Values estimated by a neural network for known or invented materials.

Task: estimate the ML-r2SCAN result for the NdFeSnH (110) surface in P4/nmm.
Answer: vacuum work function 3.6 eV

Q: What does ML-PBEsol give for the (11-1) surface of Hf6B5 in C2/m?
A: The vacuum work function is 3.6 eV.

Task: estimate the ML-r2SCAN result for the BaIrSe3 (001) surface in C2/c.
Answer: vacuum work function 4.3 eV

Q: What does ML-r2SCAN give for the Ba3Pd7C2 (10-14) surface in R-3m?
A: The vacuum work function is 2.6 eV.

Task: estimate the ML-r2SCAN result for the YAu3Al3 (10-2) surface in P21/m.
Answer: vacuum work function 4.1 eV

Task: estimate the ML-r2SCAN result for the GdNiGa2 (001) surface in Cmcm.
Answer: vacuum work function 4.1 eV

Task: estimate the ML-r2SCAN result for the (110) surface of MgPd6Bi in Fm-3m.
Answer: vacuum work function 4.4 eV

Q: What does ML-r2SCAN give for the (110) surface of Pt2P in P21/m?
A: The vacuum work function is 5.2 eV.

Task: estimate the ML-r2SCAN result for the Pt9Sn (110) surface in P4/m.
Answer: vacuum work function 5.2 eV

Task: estimate the ML-r2SCAN result for the tantalum dioxide (001) surface in P42/mnm.
Answer: vacuum work function 3.3 eV

Task: estimate the ML-r2SCAN result for the Sc4PTeSe2 (100) surface in P2/m.
Answer: vacuum work function 3.4 eV

Task: estimate the ML-r2SCAN result for the Ca2Tc2Ge4Au3 (110) surface in I4/mmm.
Answer: vacuum work function 4.1 eV

Task: estimate the ML-r2SCAN result for the (001) surface of Mn3P2 in I4/mmm.
Answer: vacuum work function 4.6 eV

Q: What does ML-r2SCAN give for the Ti2NbAs2 (310) surface in P4/mbm?
A: The vacuum work function is 4.0 eV.

Task: estimate the ML-RPBE result for the Pd3Ag5 (111) surface in Cmmm.
Answer: vacuum work function 4.4 eV

Q: What does ML-r2SCAN give for the HNiB2 (131) surface in Cmcm?
A: The vacuum work function is 4.9 eV.